Surrogate-model predictions

At the ML-estimated r²SCAN level, Ge migration by the interstitial mechanism in In2O3 [Ia-3] (bixbyite, charge +4) shows a migration barrier of 1.5 eV.
At the estimated r²SCAN level, Mn migration by the interstitial mechanism in GeO2 [P42/mnm] (rutile, charge +2) shows a migration barrier of 0.49 eV.
According to ML-predicted HSE06, diffusion of interstitial Ta in zircon-type ZrSiO4 (charge state +1) has a migration barrier of 0.69 eV.
According to estimated HSE06, diffusion of interstitial Ag in diamond-cubic carbon (charge state 0) has a migration barrier of 2.03 eV.